Estimates from a network trained on simulations for real and hypothetical materials.

ML-r2SCAN+D3 run on a-Ge52As18Si17Se13 (remark: a learned potential made the glass) finished: formation energy per atom (ΔE_f) = -0.07 eV atom⁻¹
ML-r2SCAN+D3 run on a-O43As40Ge10S7 (remark: a learned potential made the glass) finished: formation energy per atom (ΔE_f) = -0.85 eV atom⁻¹
ML-r2SCAN+D3 run on a-Se40Sb24Ge18Te18 (remark: a learned potential made the glass) finished: formation energy per atom (ΔE_f) = -0.10 eV atom⁻¹
ML-r2SCAN+D3 run on a-Se84As16 (remark: a learned potential made the glass) finished: formation energy per atom (ΔE_f) = 0.05 eV atom⁻¹
ML-r2SCAN+D3 run on a-S74Si19Ga7 (remark: a learned potential made the glass) finished: formation energy per atom (ΔE_f) = -0.42 eV atom⁻¹
ML-r2SCAN+D3 run on a-Se31As26Te23Sb20 (remark: a learned potential made the glass) finished: formation energy per atom (ΔE_f) = 0.00 eV atom⁻¹
ML-r2SCAN+D3 run on amorphous Si25Ge16Sb10S34Se15 (remark: a learned potential made the glass) finished: formation energy per atom (ΔE_f) = -0.29 eV atom⁻¹
ML-r2SCAN+D3 run on a-Te77Si23 (remark: a learned potential made the glass) finished: formation energy per atom (ΔE_f) = 0.05 eV atom⁻¹
ML-r²SCAN run on a-Al2O3-MgO-SiO2 (molar ratio 33.3:42.7:24) (remark: a learned potential made the glass) finished: formation energy per atom (ΔE_f) = -3.02 eV atom⁻¹
ML-r2SCAN+D3 run on amorphous Si50S50 (remark: a learned potential made the glass) finished: formation energy per atom (ΔE_f) = -0.43 eV atom⁻¹
ML-r2SCAN+D3 run on a-Sb65Si29Ge6 (remark: a learned potential made the glass) finished: formation energy per atom (ΔE_f) = 0.00 eV atom⁻¹
ML-r2SCAN+D3 run on amorphous Si19Sb6S75 (remark: a learned potential made the glass) finished: formation energy per atom (ΔE_f) = -0.36 eV atom⁻¹